A fitted model's guesses for known or invented materials:

ML-r2SCAN run on MgNi2Sb2 (I4/mmm), (101) surface finished: γ_surf = 0.6 J/m²